Values estimated by a neural network for materials that may not exist.

Within ML-DFT (r2SCAN), KLiSi$_2$O$_5$ (P2$_1$/c) (at T = 300 K) is found to have a median mean free path Λ of thermal energy carriers of 5.3 nm. Sr$_3$Si$_6$O$_9$N$_4$ (P3) (at T = 300 K) was studied in ML-DFT (r2SCAN), where its median mean free path Λ of thermal energy carriers equals 14.1 nm. Within ML-r²SCAN+U, Tl$_2$Ni$_2$O$_7$ (thallium nickel oxide) (Fd-3m) (at T = 300 K) is found to have a median mean free path Λ of thermal energy carriers of 56 nm. Within ML-DFT (r2SCAN), PbO(SeO$_4$) (P-1) (at T = 300 K) is found to have a median mean free path Λ of thermal energy carriers of 9.6 nm. Within ML-r²SCAN+rVV10, ZrFeCu$_2$O$_4$ (zirconium iron copper oxide) (C222$_1$) (at T = 300 K) is found to have a median mean free path Λ of thermal energy carriers of 35.4 nm. Ca$_4$ScGaAl$_2$O$_{10}$ (P2$_1$/c) (at T = 300 K) was studied in ML-DFT (r2SCAN), where its median mean free path Λ of thermal energy carriers equals 23.6 nm. Ba2InSbO6 (Fm-3m) (at 300 K) was studied in ML-DFT (r2SCAN), where its median mean free path Λ of thermal energy carriers equals 12.7 nm. Within ML-DFT (r2SCAN), ZnSiSb$_2$ (I-42d) (at T = 300 K) is found to have a median mean free path Λ of thermal energy carriers of 362 nm. MgIr$_2$O$_2$(PO$_4$)$_2$ (P2$_1$/c) (at T = 300 K) was studied in ML-DFT (r2SCAN), where its median mean free path Λ of thermal energy carriers equals 53 nm. Within ML-r²SCAN+rVV10, ZnAl$_2$Te$_2$Se$_2$ (P-3m1) (at T = 300 K) is found to have a median mean free path Λ of thermal energy carriers of 25.7 nm. Hg$_4$LuCr$_3$O$_{12}$ (mercury lutetium chromium oxide) (R-3m) (at T = 300 K) was studied in ML-r²SCAN+U, where its median mean free path Λ of thermal energy carriers equals 11.4 nm. LaF3 (Cmcm) (at 300 K) was studied in ML-DFT (r2SCAN), where its median mean free path Λ of thermal energy carriers equals 8.6 nm. Within ML-DFT (r2SCAN), Ba$_2$CaTiO$_6$ (barium calcium titanium oxide) (P2$_1$/c) (at T = 300 K) is found to have a median mean free path Λ of thermal energy carriers of 11.1 nm. NaKCd2P2 (P-3m1) (at 300 K) was studied in ML-r²SCAN+rVV10, where its median mean free path Λ of thermal energy carriers equals 13.2 nm. Within ML-r²SCAN+rVV10, Cu2Fe2TeS3 (C2) (at 300 K) is found to have a median mean free path Λ of thermal energy carriers of 118 nm. Within ML-DFT (r2SCAN), CaGa$_2$As$_2$ (calcium gallium arsenide) (R-3m) (at T = 300 K) is found to have a median mean free path Λ of thermal energy carriers of 35.4 nm. FrCa$_2$V$_2$BO$_7$F$_4$ (R-3c) (at T = 300 K) was studied in ML-DFT (r2SCAN), where its median mean free path Λ of thermal energy carriers equals 6.7 nm. Within ML-DFT (r2SCAN), Mg4TeSe2S (I-42m) (at 300 K) is found to have a median mean free path Λ of thermal energy carriers of 109 nm. Ba$_2$TmTaO$_6$ (barium thulium tantalum oxide) (I4/m) (at T = 300 K) was studied in ML-DFT (r2SCAN), where its median mean free path Λ of thermal energy carriers equals 2.69 nm. Within ML-DFT (r2SCAN), Ge(TaO$_4$)F (P4/nnc) (at T = 300 K) is found to have a median mean free path Λ of thermal energy carriers of 36.0 nm. ScF$_2$ (scandium fluoride) (P2$_1$/c) (at T = 300 K) was studied in ML-r²SCAN+U, where its median mean free path Λ of thermal energy carriers equals 9.6 nm. Within ML-r²SCAN+U, Al2FeGeO6 (R3) (at 300 K) is found to have a median mean free path Λ of thermal energy carriers of 63 nm. LiSeO$_3$ (P-1) (at T = 300 K) was studied in ML-r²SCAN+rVV10, where its median mean free path Λ of thermal energy carriers equals 14.0 nm. SrYAl$_3$O$_7$ (strontium yttrium aluminum oxide) (I-4) (at T = 300 K) was studied in ML-DFT (r2SCAN), where its median mean free path Λ of thermal energy carriers equals 6.8 nm. Within ML-DFT (r2SCAN), Pb$_2$Co$_3$CrS$_8$ (lead cobalt chromium sulfide) (R-3m) (at T = 300 K) is found to have a median mean free path Λ of thermal energy carriers of 25.1 nm. Within ML-DFT (r2SCAN), Ca$_3$EuRhO$_6$ (calcium europium rhodium oxide) (R-3c) (at T = 300 K) is found to have a median mean free path Λ of thermal energy carriers of 13.2 nm. Li$_3$In$_2$AgSb$_2$Te$_8$ (Pm) (at T = 300 K) was studied in ML-DFT (r2SCAN), where its median mean free path Λ of thermal energy carriers equals 11.7 nm. Within ML-DFT (r2SCAN), Mg3SnGe2P6 (I-42d) (at 300 K) is found to have a median mean free path Λ of thermal energy carriers of 237 nm. Within ML-DFT (r2SCAN), LiCaAsO$_4$ (Pnma) (at T = 300 K) is found to have a median mean free path Λ of thermal energy carriers of 13.9 nm. Within ML-r²SCAN+rVV10, Na2NiAs2 (Cmcm) (at 300 K) is found to have a median mean free path Λ of thermal energy carriers of 13.1 nm. Ga$_4$O$_3$(AsO$_4$)$_2$ (P-1) (at T = 300 K) was studied in ML-r²SCAN+U, where its median mean free path Λ of thermal energy carriers equals 21.3 nm. Within ML-r²SCAN+rVV10, SrEr$_2$Te$_4$ (strontium erbium telluride) (I-42d) (at T = 300 K) is found to have a median mean free path Λ of thermal energy carriers of 11.6 nm.